{"compound": "SrPtAl", "space_group": "Pnma", "system": "(100) facet", "method": "ML-r2SCAN+rVV10", "vacuum work function [eV]": 2.35}
{"compound": "Sc3RuN", "space_group": "Pm-3m", "system": "neutral Sc vacancy, Sc-rich", "method": "ML-DFT-r2SCAN", "defect formation enthalpy ΔH_f [eV]": 2.30}
{"compound": "C9H10N4O2", "space_group": "P-1", "method": "ML-r2SCAN+rVV10", "remark": "without LO-TO splitting", "highest Γ-point phonon frequency [1/cm]": 3234}
{"compound": "LuTi2Ga5", "space_group": "P-1", "system": "(001) facet", "method": "ML-DFT-r2SCAN", "vacuum work function [eV]": 3.88}
{"compound": "AlInGa10Cu2", "space_group": "P-43m", "method": "ML-DFT-r2SCAN", "Drude plasma energy ħΩ_p [eV]": 6.43}
{"compound": "a-Si–As (58 at.% Si and 42 at.% As)", "method": "ML-r2SCAN+rVV10", "remark": "a learned potential made the glass", "formation energy E_f [eV atom⁻¹]": 0.04}
{"compound": "CuGeO2(CO3)", "space_group": "Pccn", "method": "ML-r2SCAN+rVV10", "estimated electronic band gap [eV]": 1.67}
{"compound": "VRh2", "space_group": "Pnma", "system": "neutral vanadium vacancy, V-rich", "method": "ML-DFT-r2SCAN", "defect formation enthalpy ΔH_f [eV]": 2.78}
{"compound": "AuAsF6", "space_group": "F-43m", "system": "at T = 300 K", "method": "ML-DFT-r2SCAN", "κ_L (isotopically pure) [W m-1 K-1]": 0.63}
{"compound": "BaCa2O3", "space_group": "P3", "system": "Ca vacancy", "method": "ML-r2SCAN with HSE06 band edges", "remark": "further charges may be stable", "ε(+1/0) − E_v [eV]": 0.50}
{"compound": "CuGa", "space_group": "P6_3/mmc", "method": "ML-PBEsol with spin–orbit coupling", "ρ(300 K) [μΩ-cm]": 6.9}
{"compound": "K4NpPu3S8", "space_group": "R-3m", "system": "(0001) facet, from the bulk band edges", "method": "ML-r2SCAN+rVV10", "ionization potential (IP) [eV]": 1.72}